Estimates from a network trained on simulations (not calculations).

ML-HSE06 run on cubic ZnMnCr₄Se₈ (space group F-43m) finished: predicted Eg = 1.31 eV